Crystal; Symmetry; Functional; Imaginary part of the dielectric constant due to interband transitions at 3 eV
orthorhombic Ta3Nb4Au; Pmmm, No. 47; ML-DFT-r2SCAN; 15.6
tetragonal VPd6Ga; P4/mmm, No. 123; ML-DFT-r2SCAN; 15.7